non-crystalline In₅₈Sb₄₂ by ML-r2SCAN (remark: a learned potential made the glass) → DC dielectric constant 30
RhZr (Cmcm, no. 63) by ML-r2SCAN → ΔHf -0.9 eV per atom
Pm-3m Ca3BiN(110) on P-3m1 BaMg2P2(0001) by ML-r²SCAN+rVV10 with HSE06 band edges → valence band lineup (Ca₃BiN measured from BaMg₂P₂) 1.4 eV
BaZnSbP (P4/nmm), (115) surface by ML-RPBE → RPBE adsorption energy of NH 0.4 eV
VB (Cmcm), (010) surface by ML-r2SCAN → surface energy γ 3.8 J/m2
junction between Ga₀.₆₈₇₅In₀.₃₁₂₅As and Al₀.₅Ga₀.₅As₀.₁₈₇₅Sb₀.₈₁₂₅, pseudomorphic on GaSb(001) by ML-HSE06 with spin–orbit coupling (remark: this method failed a lab check) → conduction band lineup (Al₀.₅Ga₀.₅As₀.₁₈₇₅Sb₀.₈₁₂₅ measured from In₀.₃₁₂₅Ga₀.₆₈₇₅As) 1.1 eV
AlMnF₅ (Immm, no. 71) by ML-r²SCAN+U → electron band mass 0.6 m_e
Ra₂AgLiF₆ (R-3, no. 148) by ML-r2SCAN → predicted bandgap 3.8 eV
non-crystalline TiO₂–BaO–SiO₂–GeO₂ (58 mol% TiO₂, 19 mol% BaO, 19 mol% SiO₂, 4 mol% GeO₂) by ML-r2SCAN (remark: a learned potential made the glass) → DC dielectric constant 17
potassium bismuthide (10-10) grown on indium monoselenide (0001) [P-6m2] by ML-r²SCAN+rVV10 (remark: this method failed a lab check) → work of interfacial separation 0.3 J/m2
non-crystalline Se₅₄Te₂₅Ge₂₁ by ML-r²SCAN with HSE06's shift (remark: a learned potential made the glass; this method failed a lab check) → predicted Tauc gap energy ET 1.2 eV
KGdW (Cm, no. 8) by ML-r2SCAN → direction-averaged coefficient of linear thermal expansion (CLTE) at 300 K 11 10⁻⁶/K
Zr₃AlN(001) grown on silver selenate (001) by ML-r²SCAN+rVV10 (remark: this method failed a lab check) → work of interfacial separation 5.0 J/m2
GaAs₃O₉ (C2/c, no. 15) by ML-r²SCAN+U (remark: without LO-TO splitting) → highest optical phonon frequency at Γ 1019 cm-1
Lu₃O₄F(001) (C2/m, no. 12) by ML-r2SCAN → E_vac − E_VBM 6.4 eV
tantalum nitride (110)/bismuth oxychloride monolayer contact by ML-r²SCAN+rVV10 with HSE06 band edges (remark: this method failed a lab check) → n-type Schottky barrier -0.1 eV
Ga₃ZnCa₆ (P2₁/m, no. 11) by ML-r²SCAN, quasi-harmonic to first order → mean linear thermal expansion coefficient at 300 K from r2SCAN 19 10⁻⁶/K
a-Ta₀.₉Hf₀.₁O₂.₄₅/gallium arsenide insulator-semiconductor interface by ML-r²SCAN with hybrid band edges (remark: a learned potential made the glass; this method failed a lab check) → conduction-band offset ΔEc (barrier for electrons) 1.2 eV
InBaGe₄ (Cmmm, no. 65) by ML-r2SCAN → bare plasma frequency ωpl 4.6 eV
MoHoB₄ (Pbam, no. 55), Ho vacancy migration, ion charge: 1, path: the easiest by ML-r²SCAN+rVV10 on a learned potential's paths → migration barrier 3.3 eV
amorphous Mo46La43Si11 oxide by ML-r²SCAN+rVV10 (remark: a learned potential made the glass) → mass per unit volume 5.5 g cm⁻³
MnCuTl₂S₄ (Fddd, no. 70), neutral S vacancy (VS), S-rich conditions by ML-r2SCAN → formation energy E_f 1.2 eV
ZnSb₂ (P2₁/c, no. 14) by ML-r2SCAN → mh* 0.27 m_e
C₈Ge₈Br₂O (P2₁, no. 4) by ML-r²SCAN+rVV10 → mh* 1.0 m_e
Al₂YLuO₆ (Pmn2₁, no. 31) by ML-r2SCAN → ΔHf -3.6 eV per atom
ZrNi2Si2 on ZnO(000-1) by ML-r²SCAN with HSE06 band edges (remark: this method failed a lab check) → n-type Schottky barrier -0.1 eV
copper(001) deposited on spinel-structured magnesium aluminate (001) by ML-r²SCAN+rVV10 with HSE06 band edges → n-type Schottky barrier 3.1 eV
non-crystalline SiO₂–MgO–Nb₂O₅ (49.7 mol% SiO₂, 37.3 mol% MgO, 13 mol% Nb₂O₅) by ML-r²SCAN with HSE06's shift (remark: a learned potential made the glass; this method failed a lab check) → predicted Tauc gap energy ET 4.7 eV
ZnZr₂Y (P4mm, no. 99) by ML-r2SCAN → modulus of elasticity in shear 39 GPa
SnCdF₆ (R-3, no. 148), Ni-for-Sn substitution (NiSn) by ML-HSE06 (remark: further charges may be stable) → (0/−1) CTL above the VBM 2.8 eV
ordered Mg₀.₂₅Cd₀.₇₅Te (P-43m, no. 215), Fe-for-Mg substitution (FeMg), growth conditions most conducive to defect formation by ML-r²SCAN+rVV10 with HSE06 band edges (remark: further charges may be stable) → formation energy for EF in the middle of the band gap 0.5 eV
CuCaAs (P6₃/mmc, no. 194), Ni-for-Cu substitution (NiCu), growth conditions most conducive to defect formation by ML-r²SCAN with HSE06 band edges (remark: further charges may be stable) → formation energy for EF in the middle of the band gap 0.3 eV